Estimates for ideal, clean interfaces

Q: What does ML-r2SCAN+rVV10 give for the interface between Rh(111) and RuSi(110) (remark: this method has passed no lab check, and failed one on pairs that react)?
A: The interfacial cleavage energy is 4.61 J/m^2.

Task: estimate the ML-r2SCAN+rVV10 result for F-43m InSb(110) on Pnma BaCu2Se2(100).
Answer: work of separation (WoS) 0.73 J/m^2

Task: estimate the ML-r2SCAN+rVV10 result for cubic IrAs₃(110) on top of cubic BaZrO₃(110).
Answer: work of separation (WoS) 1.13 J/m^2

Task: estimate the ML-r2SCAN+rVV10 result for cubic Pt(111) on top of hexagonal GaS(0001) (remark: this method failed a lab check: work of separation).
Answer: work of separation (WoS) 0.8 J/m^2

Q: What does ML-r2SCAN+rVV10 give for Cmcm CaTi2O4(021) on P63/mmc Co(0001)?
A: The work of separation (WoS) is 3.48 J/m^2.

Task: estimate the ML-r2SCAN+rVV10 result for cubic SmRh(111) on top of tetragonal Sn(110).
Answer: work of separation (WoS) 2.78 J/m^2

Q: What does ML-r2SCAN+rVV10 give for trigonal Ta₂C(0001) on top of cubic HoTl(100)?
A: The work of separation (WoS) is 3.43 J/m^2.

Task: estimate the ML-r2SCAN+rVV10 result for Cmcm TaB(111) on Fm-3m SrSe(100) (remark: this method failed a lab check: work of separation).
Answer: work of separation (WoS) 1.13 J/m^2

Task: estimate the ML-r2SCAN+rVV10 result for F-43m ZnS(111)A on R-3m RbLaSe2(0001).
Answer: work of separation (WoS) 0.21 J/m^2

Task: estimate the ML-r2SCAN+rVV10 result for tetragonal Si₃Ge(112) [diamond structure (110)] on top of cubic KMgH₃(110).
Answer: work of separation (WoS) 1.63 J/m^2

Task: estimate the ML-r2SCAN+rVV10 result for Fm-3m Co2MnSi(110) on P42/mnm MoO2(100).
Answer: work of separation (WoS) 1.65 J/m^2

Task: estimate the ML-r2SCAN+rVV10 result for tetragonal Cu₂CdSiTe₄(001) on top of tetragonal CuInTe₂(001).
Answer: work of separation (WoS) 0.64 J/m^2